Machine-learning estimates for known or invented materials (not simulated directly).

Calculations on As5KO8 in P-1 with ML-r²SCAN + spin-orbit coupling yield a conduction spin splitting coefficient α of 0.0000 eV Å.
Calculations on C13H13Cl2NbSr5 in P-1 with ML-r²SCAN + spin-orbit coupling yield a conduction spin splitting coefficient α of 0.0000 eV Å.
With ML-r²SCAN + spin-orbit coupling, we obtain for YSCl in Pmmn a conduction spin splitting coefficient α of 0.0000 eV Å.
Calculations on Na2O3Te in C2/m with ML-r²SCAN + spin-orbit coupling yield a conduction spin splitting coefficient α of 0.0000 eV Å.